Predictions of a model fitted to DFT for real and hypothetical materials:

In3Y5Si13 in P-31m was studied in ML-r2SCAN, quasi-harmonic to first order, where its mean linear thermal expansion coefficient at 300 K from r2SCAN equals 12.4 ppm/°C. Within ML-HSE06, VTlSeO6 in P312 is found to have a predicted energy gap of 1.54 eV. Hf5Sr7 in C2/m was studied in ML-r2SCAN, where its bulk modulus B equals 23.0 GPa. ML GeS on a HfSiS electrode was studied in ML-r2SCAN+rVV10 with HSE06 band edges (remark: this method failed a lab check), where its n-type Schottky barrier equals 1.54 eV. Zn9Sr4Ge2S2O15 in P2_1/c was studied in ML-r2SCAN+U and HSE06, where its total (electronic + ionic) dielectric constant equals 11.6. glassy silicon aluminum oxynitride (Al/(Si+Al) = 0.15, N/(N+O) = 0.19) was studied in ML-r2SCAN (remark: a learned potential made the glass), where its ΔEf equals -2.50 eV/atom. Within ML-DD-RSH-CAM, interstitial potassium in K2SeS4 in Pnma (remark: further charges may be stable) is found to have an E(+1/0) - E_VBM of 2.61 eV. Within ML-HSE06, SrBaOI2 in C2/m is found to have a predicted energy gap of 4.39 eV. CdAg2SiO4 in Pc was studied in ML-r2SCAN, where its predicted energy gap equals 0.63 eV. Within ML-r2SCAN+rVV10 with HSE06 band edges, Cd(0001) deposited on Cr2O3(0001) (remark: this method failed a lab check) is found to have an n-type Schottky barrier of 1.87 eV. Within ML-r2SCAN+rVV10 with HSE06 band edges, oxygen-site chlorine in barium aluminum niobate in P-3m1 (remark: further charges may be stable) is found to have an E(+1/0) - E_VBM of 3.74 eV. Within ML-HSE06, Cs2HF in R-3m is found to have a predicted energy gap of 4.11 eV. melt-quenched amorphous Fe0.77B0.15W0.08 was studied in ML-r2SCAN (remark: a learned potential made the glass), where its energy of formation equals 0.12 eV/atom. Within ML-PBEsol + spin-orbit coupling, Sn3AuLa in I4mm is found to have a ρ(300 K) of 35.4 uOhm cm. InZn3SbTe3(11-20) surface in R3m was studied in ML-r2SCAN, where its valence band maximum below the vacuum level equals 5.13 eV. Within ML-r2SCAN+rVV10, glassy Ba0.55Ge0.24Ga0.21O1.34 (remark: a learned potential made the glass) is found to have a modulus of elasticity in tension of 49.1 GPa.